All values below are estimates from a machine-learned model of what the named method would give, not calculations or measurements. Some random noise has been added.

For SiGe with interstitial Fe sitting right next to C on the Si sublattice, the binding energy (separated minus paired, all defects neutral) expected from ML-predicted HSE06 is 1.0 eV.
ML-predicted r2SCAN predicts the segregation energy per dopant atom for O at an interstitial site at the interface of Ge(111) with an overlayer of PdSi (remark: an idealized interface) to be -0.5 eV.
If ML-predicted r2SCAN+rVV10 is used for the TiN(001)/C49-type TiSi2(111) stack with 13.1 atoms/nm² of O between the layers (remark: this method has passed no lab check, and failed one on pairs that react), the resulting work of separation (relaxed, with the impurity staying on whichever surface gives the lower energy) is about 0.5 J/m2.
What does ML-predicted r2SCAN give for the interfacial work of separation (both surfaces relaxed, impurity retained by the one that binds it more strongly) of RuAl(110) bonded to ScB2(10-11) (aluminium diboride structure) with Zr impurities at 9.6e14 cm⁻² in between (remark: not checked against measurements)? 3.5 J/m².
Modelling the Pt_i defect at the buried interface of Ni2Ge-covered Ge(110) (remark: an idealized interface) with ML-predicted r2SCAN, one finds that the segregation energy (negative when the best interface site is more stable than a site inside the semiconductor) is -2.0 eV.
In this work, the film-substrate work of separation (including relaxation, with the impurity remaining on the surface where it is more stable) for the Ag(111)/IrO2(100) (rutile structure) interface with Si at a dose of 1.1e15 cm^-2 (remark: not checked against measurements) at the ML-predicted r2SCAN level is 0.94 J/m2.
The entry for a film of CuZn(110) on CuAl2-type Ni2B(101) with B at a dose of 4.2e14 cm^-2 at the interface (remark: not checked against measurements) records the ML-predicted r2SCAN work of separation (relaxed separated slabs minus the joined interface, per unit area, with the impurity on its preferred side) as 2.91 J/m².
Within the ML-predicted r2SCAN approximation, the relaxed interfacial work of separation for Pt(001) on rutile-type IrO2(100) with C at an areal density of 4.7 nm^-2 between them (remark: not checked against measurements) takes the value 1.77 J/m².
In ML-predicted HSE06, the pairwise binding energy associated with a defect pair in SiGe with Mg occupying one Ge site next to a single Sc interstitial (remark: all defects neutral) is 2.5 eV.
Entry for a single Au interstitial where ZrGe2 meets SiGe(110) (remark: an idealized interface): ML-predicted r2SCAN segregation energy per dopant atom = about -2.3 eV.
For the nearest-neighbour pair of a monovacancy and one Mo atom in place of a host Ge atom in Ge, the ML-predicted HSE06 defect-pair binding energy (all species neutral, positive for attraction) is 1.8 eV.
Result for one Ni atom in an interstitial position immediately neighbouring one Mg atom in place of a host Ge atom in Ge (remark: all defects neutral), ML-predicted HSE06 level, binding energy: 1.39 eV.
